# Approximate values from a learned model for known or invented materials

compound	space group	case	functional	remark	result
Ni₆La₆P₁₆S	Cm	-	ML-r2SCAN meta-GGA	-	plasma frequency 2.4 eV
(111) Cu₂Zn₂Rb₂Te₃S surface	Cmme	from the bulk band edges	ML-r2SCAN+rVV10	-	ionization energy 4.0 eV
CdCa₃Sb₆O₁₇	Imm2	-	ML-GW (G0W0@r2SCAN)	-	predicted band gap 3.4 eV
Ir₂Pd₅Sb	I4/mcm	-	ML-r2SCAN meta-GGA	-	predicted band gap 0.0 eV
Hg₂Ag₃Tl₆Sc₅Cs	Imm2	-	ML-r2SCAN meta-GGA	-	shear modulus 21 GPa
Sr₄DyO₁₀Ga₃	Cm	-	ML-HSE06 hybrid DFT	4f levels left out	predicted band gap 4.8 eV
(100) TiZr₃Co₄O₁₂ surface	Pm	-	ML-r2SCAN meta-GGA	-	surface energy 1.3 J/m2
Pt₄ZrPr₃	P4/mmm	-	ML-r2SCAN meta-GGA	-	plasma frequency 5.0 eV
AuGa2 on ZnO(10-10)	-	-	ML-r2SCAN meta-GGA	-	interface energy 0.7 J/m²
Mg₅YCa₄Sr₄Te₈	R3m	-	ML-r2SCAN meta-GGA	-	plasma frequency 1.8 eV
TaInO₄	P2/c	tantalum-site molybdenum	ML-r2SCAN with HSE06 band edges	further charges may be stable	transition level above valence band (+1/0) 3.5 eV
HgCuAgSiS₄	I4̄	sulfur-site nitrogen	ML-HSE06 hybrid DFT	further charges may be stable	transition level above valence band (0/-1) 0.5 eV
CaAl₂Pb₂S₇(SH)₂·H₂S	Pnma	-	ML-r2SCAN meta-GGA	-	mean electron mass 0.7 m_e
InCa₂NaI₃Br₃	Cc	-	ML-r2SCAN+rVV10	-	hole mass 2.6 m_e
YₓBi₁₋ₓGaO₃ (x = 0.5)/KₓAg₁₋ₓTaO₃ (x = 0.5) heterojunction on a (001) KTaO₃ substrate	-	-	an ML model of a dielectric-dependent hybrid + SOC	this method failed a lab check	electron barrier from the first layer into the second -1.2 eV
CuLi₂Br₄	C2/m	copper interstitial, in the growth limit that most favours this defect	ML-r2SCAN with HSE06 band edges	further charges may be stable	formation energy with Fermi level in mid gap 0.5 eV
amorphous Nb–Sb–S (43 at.% Nb, 36 at.% Sb and 21 at.% S)	-	-	ML-r2SCAN with HSE06's shift	a learned potential made the glass; this method failed a lab check	predicted Tauc gap 1.8 eV
ZnGeAsP	I212121	Nd on Zn's site	ML-r2SCAN with HSE06 band edges	further charges may be stable; 4f levels left out	transition level above valence band (0/-1) 1.4 eV
Nb3In7Sb3C3O24	P-1	-	ML-r2SCAN+rVV10	-	energy of formation -1.9 eV/atom
Mg2HgZn2S5	I-4m2	(112) surface, from the bulk band edges	ML-r2SCAN+rVV10	-	ionization energy 6.2 eV
La3Mo4O16F	P-1	Au on La's site	ML-r2SCAN with HSE06 band edges	further charges may be stable	transition level above valence band (0/-1) 2.3 eV
Be8SnTe10	P2221	-	ML-HSE06 hybrid DFT	-	predicted band gap 0.8 eV
WSrO₄	I4₁/a	missing oxygen atom	ML-DD-RSH-CAM	further charges may be stable	transition level above valence band (+1/0) 4.6 eV
HfO₂/Mo₃Pt interface	-	-	ML-r2SCAN meta-GGA	a learned potential made the glass; this method failed a lab check	effective work function 4.0 eV